Predictions of a model fitted to DFT for known or invented materials:

titanium containing dissolved scandium at 600 kelvin by ML-r²SCAN → segregation free energy at grain boundaries (ΔF_seg) -0.11 eV
Mn in Al at 800 K by ML-r²SCAN → segregation free energy at grain boundaries (ΔF_seg) -0.09 eV
platinum containing dissolved iodine at 400 kelvin by ML-r²SCAN → segregation free energy at grain boundaries (ΔF_seg) -1.11 eV
aluminum containing dissolved lanthanum at 600 kelvin by ML-r²SCAN → segregation free energy at grain boundaries (ΔF_seg) -1.81 eV
Tl in Ag at 600 K by ML-r²SCAN → segregation free energy at grain boundaries (ΔF_seg) -0.24 eV
Te in Cu at 800 K by ML-r²SCAN → segregation free energy at grain boundaries (ΔF_seg) -0.92 eV
iridium containing dissolved scandium at 700 kelvin by ML-r²SCAN → segregation free energy at grain boundaries (ΔF_seg) -0.59 eV
copper containing dissolved beryllium at 850 kelvin by ML-r²SCAN → segregation free energy at grain boundaries (ΔF_seg) -0.40 eV
gold containing dissolved iron at 650 kelvin by ML-r²SCAN → segregation free energy at grain boundaries (ΔF_seg) -0.10 eV
cobalt containing dissolved vanadium at 500 kelvin by ML-r²SCAN → segregation free energy at grain boundaries (ΔF_seg) -0.19 eV
aluminum containing dissolved gold at 900 kelvin by ML-r²SCAN → segregation free energy at grain boundaries (ΔF_seg) -0.43 eV
copper containing dissolved bismuth at 750 kelvin by ML-r²SCAN → segregation free energy at grain boundaries (ΔF_seg) -1.02 eV
silver containing dissolved magnesium at 650 kelvin by ML-r²SCAN → segregation free energy at grain boundaries (ΔF_seg) -0.13 eV
tantalum containing dissolved ruthenium at 500 kelvin by ML-r²SCAN → segregation free energy at grain boundaries (ΔF_seg) -0.45 eV
aluminum containing dissolved palladium at 400 kelvin by ML-r²SCAN → segregation free energy at grain boundaries (ΔF_seg) -0.40 eV
aluminum containing dissolved arsenic at 900 kelvin by ML-r²SCAN → segregation free energy at grain boundaries (ΔF_seg) -0.46 eV
tantalum containing dissolved bromine at 800 kelvin by ML-r²SCAN → segregation free energy at grain boundaries (ΔF_seg) -1.53 eV
platinum containing dissolved rhodium at 800 kelvin by ML-r²SCAN → segregation free energy at grain boundaries (ΔF_seg) 0.07 eV
La in Ag at 800 K by ML-r²SCAN → segregation free energy at grain boundaries (ΔF_seg) -0.89 eV
tungsten containing dissolved lanthanum at 450 kelvin by ML-r²SCAN → segregation free energy at grain boundaries (ΔF_seg) -2.67 eV
S in Cu at 500 K by ML-r²SCAN → segregation free energy at grain boundaries (ΔF_seg) -1.00 eV
tungsten containing dissolved chromium at 550 kelvin by ML-r²SCAN → segregation free energy at grain boundaries (ΔF_seg) -0.63 eV
In in Rh at 450 K by ML-r²SCAN → segregation free energy at grain boundaries (ΔF_seg) -0.55 eV
Rh in Mo at 650 K by ML-r²SCAN → segregation free energy at grain boundaries (ΔF_seg) -1.24 eV
ruthenium containing dissolved bismuth at 700 kelvin by ML-r²SCAN → segregation free energy at grain boundaries (ΔF_seg) -1.04 eV
titanium containing dissolved yttrium at 800 kelvin by ML-r²SCAN → segregation free energy at grain boundaries (ΔF_seg) -0.25 eV
Sn in Cu at 550 K by ML-r²SCAN → segregation free energy at grain boundaries (ΔF_seg) -0.62 eV
molybdenum containing dissolved chromium at 800 kelvin by ML-r²SCAN → segregation free energy at grain boundaries (ΔF_seg) -0.38 eV
molybdenum containing dissolved palladium at 600 kelvin by ML-r²SCAN → segregation free energy at grain boundaries (ΔF_seg) -1.17 eV
tantalum containing dissolved magnesium at 500 kelvin by ML-r²SCAN → segregation free energy at grain boundaries (ΔF_seg) -0.65 eV
Li in Ru at 600 K by ML-r²SCAN → segregation free energy at grain boundaries (ΔF_seg) -0.51 eV
rhodium containing dissolved aluminum at 650 kelvin by ML-r²SCAN → segregation free energy at grain boundaries (ΔF_seg) -0.17 eV